Estimated by a model fitted to DFT

estimated HSE gives Re on Hf's site next to interstitial O in monoclinic HfO2 in P21/c (remark: shallow levels aren't counted) a transition level ε(3+/+) measured from the VBM of 1.52 eV.
ML-estimated HSE gives F at an interstitial site paired with O at an interstitial site in wurtzite GaN (remark: shallow levels aren't counted) a transition level ε(0/−) measured from the VBM of 1.08 eV.
surrogate HSE gives Mg-site La paired with O-site S in periclase (MgO) (remark: shallow levels aren't counted) a transition level ε(2+/+) measured from the VBM of 0.29 eV.
surrogate HSE predicts that Si-site Li paired with Na at an interstitial site in quartz (SiO2) in P3221 (remark: shallow levels aren't counted) has a transition level ε(2+/+) measured from the VBM of 0.22 eV.
ML-HSE gives N-site P paired with Al-site Si in 2H-AlN (remark: shallow levels aren't counted) a transition level ε(2+/+) measured from the VBM of 0.26 eV.
surrogate HSE gives Mn at an interstitial site paired with vanadium at an interstitial site in diamond cubic Si (remark: shallow levels aren't counted) a transition level ε(2+/+) measured from the VBM of 0.49 eV.
ML-HSE gives Al on C's site next to interstitial Cu in C in Fd-3m (remark: shallow levels aren't counted) a transition level ε(0/−) measured from the VBM of 4.77 eV.
ML-HSE predicts that Al-site Zr paired with Mn at an interstitial site in alpha-Al2O3 (remark: shallow levels aren't counted) has a transition level ε(+/0) measured from the VBM of 5.74 eV.
ML-HSE predicts that Ge on C's site next to interstitial H in 4H-SiC in P63mc (remark: shallow levels aren't counted) has a transition level ε(+/−) measured from the VBM of 1.88 eV.
estimated HSE predicts that Sn-site Mo paired with a vacancy on the O sublattice in cassiterite (SnO2) (remark: shallow levels aren't counted) has a transition level ε(2+/+) measured from the VBM of 2.27 eV.
ML-predicted HSE predicts that Sc-site C paired with Sc-site Hf in cubic Sc2O3 in Ia-3 (remark: shallow levels aren't counted) has a transition level ε(2+/0) measured from the VBM of 3.98 eV.
estimated HSE predicts that La-site Ca paired with Al-site Zn in rhombohedral AlLaO3 (remark: shallow levels aren't counted) has a transition level ε(−/2−) measured from the VBM of 0.86 eV.
surrogate HSE predicts that Nb on Zr's site next to Nb on Zr's site in monoclinic ZrO2 in P21/c (remark: shallow levels aren't counted) has a transition level ε(2+/+) measured from the VBM of 3.6 eV.
ML-predicted HSE gives In-site As paired with Ga-site Ba in ZnGaInO4 in P2/m (chemically ordered alloy) (remark: shallow levels aren't counted) a transition level ε(+/−) measured from the VBM of 2.79 eV.
estimated HSE predicts that As-site N paired with Ga-site Zr in zinc-blende GaAs (remark: shallow levels aren't counted) has a transition level ε(+/0) measured from the VBM of 1.2 eV.
ML-estimated HSE gives Ge on Si's site next to Zn on Si's site in β-Si3N4 in P63/m (remark: shallow levels aren't counted) a transition level ε(2−/4−) measured from the VBM of 5.45 eV.
surrogate HSE gives Mg on Be's site next to Na on Be's site in wurtzite BeO in P63mc (remark: shallow levels aren't counted) a transition level ε(−/3−) measured from the VBM of 9.32 eV.
surrogate HSE predicts that F on Te's site next to Si on Cd's site in zinc-blende CdTe in F-43m (remark: shallow levels aren't counted) has a transition level ε(+/−) measured from the VBM of 1.45 eV.
ML-estimated HSE gives As-site F paired with O at an interstitial site in cubic BAs (remark: shallow levels aren't counted) a transition level ε(2+/+) measured from the VBM of 0.32 eV.
ML-predicted HSE predicts that Zr-site Ta paired with Zr-site W in ZrHfO4 in Pc (chemically ordered alloy) (remark: shallow levels aren't counted) has a transition level ε(3−/4−) measured from the VBM of 5.41 eV.
ML-HSE gives Ge on Ga's site next to P on O's site in β-Ga2O3 in C2/m (remark: shallow levels aren't counted) a transition level ε(6+/4+) measured from the VBM of 1.19 eV.
surrogate HSE predicts that Si-site Sb paired with K at an interstitial site in zinc-blende SiGe in F-43m (chemically ordered alloy) (remark: shallow levels aren't counted) has a transition level ε(2+/0) measured from the VBM of 0.94 eV.
surrogate HSE predicts that Cd on Ca's site next to Lu on Ca's site in CaF2 in Fm-3m (remark: shallow levels aren't counted) has a transition level ε(2+/+) measured from the VBM of 0.84 eV.
estimated HSE gives Mo on Ge's site next to interstitial Ge in rutile GeO2 in P42/mnm (remark: shallow levels aren't counted) a transition level ε(2+/+) measured from the VBM of 3.31 eV.